{"formula": "single-layer Bi2Se3 supported on Ag(110)", "xc": "ML-r²SCAN+rVV10 with HSE06 band edges", "remark": "this method failed a lab check", "electron barrier height [eV]": -0.89}
{"formula": "single-layer PbI2 supported on ZrN(100)", "xc": "ML-r²SCAN+rVV10 with HSE06 band edges", "remark": "this method failed a lab check", "electron barrier height [eV]": 0.45}
{"formula": "monolayer BiOBr on Pt(111)", "xc": "ML-r²SCAN+rVV10 with HSE06 band edges", "remark": "this method failed a lab check", "electron barrier height [eV]": 0.19}
{"formula": "single-layer SnS2 supported on Ti2CCl2", "xc": "ML-r²SCAN+rVV10 with HSE06 band edges", "remark": "this method failed a lab check", "electron barrier height [eV]": 0.25}
{"formula": "single-layer ZrSe3 supported on AuIn2(111)", "xc": "ML-r²SCAN+rVV10 with HSE06 band edges", "remark": "this method failed a lab check", "electron barrier height [eV]": 0.35}
{"formula": "single-layer PtTe2 supported on Os(0001)", "xc": "ML-r²SCAN+rVV10 with HSE06 band edges", "remark": "this method failed a lab check", "electron barrier height [eV]": 1.02}
{"formula": "single-layer WSi2N4 supported on Rh(111)", "xc": "ML-r²SCAN+rVV10 with HSE06 band edges", "remark": "this method failed a lab check", "electron barrier height [eV]": 1.37}
{"formula": "single-layer SnSe2 supported on Mg(10-10)", "xc": "ML-r²SCAN+rVV10 with HSE06 band edges", "remark": "this method failed a lab check", "electron barrier height [eV]": 0.04}
{"formula": "single-layer MoTe2 supported on Pd(100)", "xc": "ML-r²SCAN+rVV10 with HSE06 band edges", "remark": "this method failed a lab check", "electron barrier height [eV]": 0.86}
{"formula": "single-layer MoSi2N4 supported on Pd(100)", "xc": "ML-r²SCAN+rVV10 with HSE06 band edges", "remark": "this method failed a lab check", "electron barrier height [eV]": 0.50}
{"formula": "single-layer SnS supported on In(101)", "xc": "ML-r²SCAN+rVV10 with HSE06 band edges", "remark": "this method failed a lab check", "electron barrier height [eV]": 0.76}
{"formula": "single-layer Bi2Te3 supported on Hf(0001)", "xc": "ML-r²SCAN+rVV10 with HSE06 band edges", "remark": "this method failed a lab check", "electron barrier height [eV]": -0.67}
{"formula": "single-layer MoSSe (S side down) supported on IrO2(110)", "xc": "ML-r²SCAN+rVV10 with HSE06 band edges", "remark": "this method failed a lab check", "electron barrier height [eV]": 1.15}
{"formula": "single-layer HfS2 supported on Mo(100)", "xc": "ML-r²SCAN+rVV10 with HSE06 band edges", "remark": "this method failed a lab check", "electron barrier height [eV]": 0.44}
{"formula": "single-layer WSSe (Se side down) supported on RhTe2", "xc": "ML-r²SCAN+rVV10 with HSE06 band edges", "remark": "this method failed a lab check", "electron barrier height [eV]": 1.48}
{"formula": "single-layer SnS2 supported on NbC(100)", "xc": "ML-r²SCAN+rVV10 with HSE06 band edges", "remark": "this method failed a lab check", "electron barrier height [eV]": 0.14}
{"formula": "single-layer ZrS2 supported on NbC(100)", "xc": "ML-r²SCAN+rVV10 with HSE06 band edges", "remark": "this method failed a lab check", "electron barrier height [eV]": 0.31}
{"formula": "single-layer GaSe supported on PtTe", "xc": "ML-r²SCAN+rVV10 with HSE06 band edges", "remark": "this method failed a lab check", "electron barrier height [eV]": 1.36}
{"formula": "single-layer PtTe2 supported on PtTe", "xc": "ML-r²SCAN+rVV10 with HSE06 band edges", "remark": "this method failed a lab check", "electron barrier height [eV]": 0.79}
{"formula": "single-layer GaS supported on AuIn2(111)", "xc": "ML-r²SCAN+rVV10 with HSE06 band edges", "remark": "this method failed a lab check", "electron barrier height [eV]": 0.60}
{"formula": "monolayer PtS2 on Al(100)", "xc": "ML-r²SCAN+rVV10 with HSE06 band edges", "remark": "this method failed a lab check", "electron barrier height [eV]": 1.09}
{"formula": "single-layer ZrS2 supported on Re(10-10)", "xc": "ML-r²SCAN+rVV10 with HSE06 band edges", "remark": "this method failed a lab check", "electron barrier height [eV]": 0.69}
{"formula": "monolayer ZrNCl on Sb(0001)", "xc": "ML-r²SCAN+rVV10 with HSE06 band edges", "remark": "this method failed a lab check", "electron barrier height [eV]": 0.22}
{"formula": "single-layer MoSSe (Se side down) supported on Au(111)", "xc": "ML-r²SCAN+rVV10 with HSE06 band edges", "remark": "this method failed a lab check", "electron barrier height [eV]": 0.92}